ML-r2SCAN gives the thallium vanadium protactinium oxide TlVPa$_{2}$O$_{8}$ (Cmmm) an electron effective mass m$_{n}$* (density of states) of 5.2 m0.
ML-r²SCAN+rVV10 gives C$_{12}$H$_{10}$N$_{2}$O$_{4}$Se (P$\bar{1}$) an electron effective mass m$_{n}$* (density of states) of 6.9 m0.